Values estimated by a neural network for real and hypothetical materials:

an ML model of a dielectric-dependent hybrid + SOC run on β-Al0.5In0.25Ga1.25O3/β-Al0.5In0.5GaO3 on β-Al0.5Ga1.5O3(001) (remark: this method failed a lab check) finished: electron barrier from the first layer into the second = -0.25 eV
an ML model of a dielectric-dependent hybrid + SOC run on K₀.₅Ag₀.₅Ta₀.₅Nb₀.₅O₃/BiGaO₃ heterojunction, coherently strained to (001)-oriented PbSn₀.₅Ti₀.₅O₃ (remark: this method failed a lab check) finished: electron barrier from the first layer into the second = 0.57 eV
an ML model of a dielectric-dependent hybrid + SOC run on La0.5Bi0.5Al0.75Sc0.25O3/NaNb0.75Sb0.25O3 on NaTaO3(001) (remark: this method failed a lab check) finished: electron barrier from the first layer into the second = -0.90 eV
an ML model of a dielectric-dependent hybrid + SOC run on SrSnO3/SrZrO3 on La0.5Y0.5ScO3(001) (remark: this method failed a lab check) finished: electron barrier from the first layer into the second = 1.66 eV
an ML model of a dielectric-dependent hybrid + SOC run on K0.5Ag0.5NbO3/Ca0.5Pb0.5SnO3 on LSAT(001) (remark: this method failed a lab check) finished: electron barrier from the first layer into the second = 1.44 eV
an ML model of a dielectric-dependent hybrid + SOC run on β-Ga₁.₂₅Al₀.₇₅O₃/β-Ga₀.₇₅Al₁.₂₅O₃ heterojunction, coherently strained to (2̄01)-oriented β-Ga₂O₃ (remark: this method failed a lab check) finished: electron barrier from the first layer into the second = 0.45 eV
an ML model of a dielectric-dependent hybrid + SOC run on β-Ga₁.₇₅In₀.₂₅O₃/β-Al₁.₂₅In₀.₂₅Ga₀.₅O₃ heterojunction, coherently strained to (2̄01)-oriented β-Ga₂O₃ (remark: this method failed a lab check) finished: electron barrier from the first layer into the second = 0.80 eV
an ML model of a dielectric-dependent hybrid + SOC run on BaZr0.75Ti0.25O3/Ba0.5Pb0.5Sn0.25Ti0.75O3 on KNb0.75Sb0.25O3(001) (remark: this method failed a lab check) finished: electron barrier from the first layer into the second = -0.71 eV